Estimated by a model fitted to DFT

Task: estimate the ML-r2SCAN+rVV10 result for Fd-3m LuRh2(110) on Cmc21 WP2(021).
Answer: work of separation (WoS) 4.02 J m-2

Task: estimate the ML-r2SCAN+rVV10 result for PdHg (101) grown on BaZnOS (010) (remark: this method failed a lab check: work of separation).
Answer: work of separation (WoS) 0.69 J m-2

Q: What does ML-r2SCAN+rVV10 give for YSi (010) grown on Ca (110)?
A: The work of separation (WoS) is 1.33 J m-2.

Q: What does ML-r2SCAN+rVV10 give for ThGe (100) grown on ThS2 (001) (remark: this method failed a lab check: work of separation)?
A: The work of separation (WoS) is 1.18 J m-2.

Q: What does ML-r2SCAN+rVV10 give for Dy (10-10) grown on FePt (001)?
A: The work of separation (WoS) is 3.8 J m-2.

Q: What does ML-r2SCAN+rVV10 give for HfH2 (101) grown on BaBr2 (001) (remark: this method failed a lab check: work of separation)?
A: The work of separation (WoS) is 0.43 J m-2.

Task: estimate the ML-r2SCAN+rVV10 result for GeSe (100) grown on Na4OI2 (001).
Answer: work of separation (WoS) 0.26 J m-2

Task: estimate the ML-r2SCAN+rVV10 result for TiSi2 (010) [Fddd] grown on monoclinic MoO2 (10-1).
Answer: work of separation (WoS) 2.6 J m-2

Q: What does ML-r2SCAN+rVV10 give for β-Co (100) grown on Ta2AlC (0001)?
A: The work of separation (WoS) is 5.32 J m-2.

Q: What does ML-r2SCAN+rVV10 give for Y5Si3 (10-10) grown on Cr2AlC (10-10)?
A: The work of separation (WoS) is 2.23 J m-2.

Task: estimate the ML-r2SCAN+rVV10 result for a film of Pt3Sn (111) on MgCO3 (10−14) (remark: this method failed a lab check: a work of adhesion's change between two substrates).
Answer: interfacial cleavage energy 0.5 J m-2

Task: estimate the ML-r2SCAN+rVV10 result for P42/mnm IrO2(101) on P-3m1 CaMg2As2(10-11) (remark: this method failed a lab check: work of separation).
Answer: work of separation (WoS) 1.61 J m-2

Q: What does ML-r2SCAN+rVV10 give for Co2MnSi (111) grown on K2PdCl6 (111) (remark: this method failed a lab check: work of separation)?
A: The work of separation (WoS) is 1.86 J m-2.

Q: What does ML-r2SCAN+rVV10 give for Pm-3m SrTl(100) on Pm-3m NiAl(110)?
A: The work of separation (WoS) is 1.93 J m-2.

Task: estimate the ML-r2SCAN+rVV10 result for YB2 (11-20) grown on V6Si5 (011).
Answer: work of separation (WoS) 3.11 J m-2

Q: What does ML-r2SCAN+rVV10 give for LuIr2 (111) grown on InSe (0001) [P6_3/mmc] (remark: this method failed a lab check: work of separation)?
A: The work of separation (WoS) is 1.62 J m-2.